Estimates from a network trained on simulations for possibly hypothetical materials (not simulated directly):

With ML-r2SCAN with HSE06's shift, we obtain for amorphous Zr33Ti25Si25Sc17 oxide (remark: a learned potential made the glass; this method failed a lab check) an estimated band gap energy by the Tauc method of 4.5 eV.
With ML-r2SCAN with HSE06's shift, we obtain for amorphous In11Sb4Te85 (remark: a learned potential made the glass; this method failed a lab check) an estimated band gap energy by the Tauc method of 0.6 eV.
Calculations on melt-quenched amorphous S-Te-P (43 at.% Te and 8 at.% P, balance S) with ML-r2SCAN with HSE06's shift (remark: a learned potential made the glass; this method failed a lab check) yield an estimated band gap energy by the Tauc method of 0.9 eV.
With ML-r2SCAN with HSE06's shift, we obtain for amorphous Hf92Cu8 oxide (remark: a learned potential made the glass; this method failed a lab check) an estimated band gap energy by the Tauc method of 4.7 eV.